1. MgFe2CoC (Ibam): ML-r²SCAN electron-phonon resistivity at 300 K 45.9 μΩ·cm
2. monoclinic Ir16MoLa15Se3S8Cl (No. 6): ML-r²SCAN estimated electronic band gap 0.00 eV
3. tetragonal HgTlLiF6 (No. 102): ML-r²SCAN me* 0.55 m_e
4. orthorhombic NbTiTlO5 (No. 62): ML-r2SCANh (remark: without LO-TO splitting) ω_max(Γ) 980 cm⁻¹
5. film of KBr (110) (Fm-3m) on PdSe (100) (P4_2/mbc): ML-r2SCAN+rVV10 with HSE06 band edges Ev(KBr) - Ev(PdSe) -1.87 eV
6. Zn (0001)/quartz-type SiO2 (0001) stack: ML-r2SCAN+rVV10 with HSE06 band edges n-type barrier height 2.30 eV
7. crystalline Ti3AlC4/amorphous HfO2 interface: ML-r²SCAN (remark: a learned potential made the glass) rigid work of separation 3.55 J/m2
8. tetragonal MgB2C2 (No. 140): ML-HSE formation energy -0.07 eV per atom
9. amorphous Ga58Si27Sr15 oxide: ML-r2SCAN+rVV10 (remark: a learned potential made the glass) dens. 4.14 g cm⁻³
10. orthorhombic Ca3PdGeSi3 (No. 25): ML-HSE estimated electronic band gap 0.00 eV
11. SrV4O10 (Cm): ML-r²SCAN elastic shear modulus 45.3 GPa
12. junction between β-AlGaO3 and β-In0.5Al0.5GaO3, (001) orientation, at the in-plane lattice constant of β-Al1.25Ga0.75O3: an ML model of a dielectric-dependent hybrid+SOC (remark: this method failed a lab check) Ec(β-Al0.5In0.5GaO3) - Ec(β-AlGaO3) -1.15 eV
13. YPdSb (I41/acd): ML-r²SCAN estimated electronic band gap 0.03 eV
14. BiRhSe (P213), F on Se's site: ML-HSE (remark: further charges may be stable) ε(+/0) − Ev 0.68 eV
15. monoclinic TaPO5 (No. 14), (001) face, from the bulk band edges: ML-r²SCAN ionization energy 9.42 eV
16. tetragonal UInCl6 (No. 102): ML-r2SCAN+U+rVV10 formation energy -1.63 eV per atom
17. P213 CoSi(100) on P63mc MgTe(10-10), fit 3: ML-r2SCAN+rVV10 with HSE06 band edges (remark: this method failed a lab check) n-type barrier height 1.71 eV
18. In0.9375Al0.0625As0.1875P0.8125/In0.9375Ga0.0625As on InP(001): ML-HSE06+SOC (remark: this method failed a lab check) Ec(In0.9375Ga0.0625As) - Ec(In0.9375Al0.0625As0.1875P0.8125) -0.47 eV
19. LiRhO2 (0001) (R-3m) with a Cu3Al (001) (Pmmn) overlayer: ML-r2SCAN+rVV10 (remark: this method failed a lab check) ideal work of separation 0.82 J/m2
20. monoclinic FeCaSi2O6 (No. 15): ML-r2SCAN+U average linear thermal expansivity at room temperature 9.1 ppm/K
21. monoclinic BeCs2RbAs2 (No. 15): ML-r2SCAN+rVV10 effective mass (holes) 1.66 m_e
22. hexagonal TiY3Sb5 (No. 193), (0001) face: ML-r2SCAN+rVV10 work function Φ 3.95 eV
23. Pb (111)/CaMoO4 (001) stack: ML-r2SCAN+rVV10 with HSE06 band edges n-type barrier height 0.51 eV
24. tetragonal NiCaO2 (No. 83): ML-HSE εs 11.9